Surrogate-model predictions

Calculations on Sr on the Ce sublattice with Mo at a site normally held by Ce as its nearest neighbour in fluorite CeO2 with estimated HSE06 yield a binding energy of the complex formed via Mo_Ce(+1) + Sr_Ce(-2) → Mo_Ce–Sr_Ce(-1) of 0.55 eV.
With ML-estimated HSE06, we obtain for one Na atom in an interstitial position with H at an interstitial site as its nearest neighbour in silicon (remark: shallow levels aren't counted) a transition level above valence band (+2/0) of 0.14 eV.
With ML-estimated r2SCAN, we obtain for the -2 state of the C_O-V_O pair in tetragonal ZrO2 an energy barrier for diffusion (excluding formation) of 2.78 eV.
With estimated HSE06, we obtain for the C_As-Fe_i pair in zinc-blende GaAs a binding energy (positive if they attract) (C_As(-1) + Fe_i(0) → C_As–Fe_i(-1)) of 0.15 eV.
With estimated HSE06, we obtain for the nearest-neighbour pair of one Cu atom in an interstitial position and W at a site normally held by Hf in polar orthorhombic HfO2 [Pca21] a binding energy (positive if they attract) (W_Hf(-3) + Cu_i(-1) → W_Hf–Cu_i(-4)) of 0.96 eV.
With ML-estimated HSE06, we obtain for the La_Sc-Li_Sc complex in C-type Sc2O3 a pair binding energy (La_Sc(0) + Li_Sc(+1) → La_Sc–Li_Sc(+1)) of 0.93 eV.
Calculations on mobile interstitial Zr with charge +2 in CaF2 [Fm-3m] (fluorite-type) with ML-estimated r2SCAN yield a long-range migration barrier of 2.43 eV.
Calculations on the 1NN complex of Mg occupying one Ga site with a single Sc atom replacing Ga in β-Ga2O3 [C2/m] with ML-estimated HSE06 (remark: shallow levels aren't counted) yield a thermodynamic 0/-1 level above the valence band of 0.81 eV.
Calculations on Ga substituting for C next to a H atom occupying a C site in 3C-SiC [F-43m] with ML-HSE06 yield a binding energy (positive if they attract) (between neutral defects) of 1.91 eV.
With ML-HSE06, we obtain for a complex of chlorine replacing a nitrogen atom and the nitrogen vacancy in BN [F-43m] a pair binding energy at total charge +2 of 1.07 eV.
With ML-estimated HSE06, we obtain for a single B atom replacing Si directly beside interstitial Fe in α-quartz SiO2 (remark: shallow levels aren't counted) a E(+1/0) − E_VBM of 3.14 eV.
Calculations on substitutional As on the Zn site as a nearest neighbour of the Sc_Zn substitutional defect in crystalline InGaZnO4, with Ga and Zn ordered in rows with ML-estimated HSE06 yield an energy gain upon As_Zn(+2) + Sc_Zn(+1) → As_Zn–Sc_Zn(+3) of -0.5 eV.